Machine-learning estimates for real and hypothetical materials (not simulated directly):

Compound  Symmetry  System  Functional  Remark  Transition level above valence band (+1/0) [eV]
Na₂TaPN₄  I4̄, No. 82  tantalum vacancy (V_Ta)  ML-HSE  further charges may be stable  1.97